Machine-learning estimates, not calculations

HfO2 in Pca21, Pd atom at an interstitial site in charge state +2, polar orthorhombic by ML-estimated r2SCAN -> migration energy 2.15 eV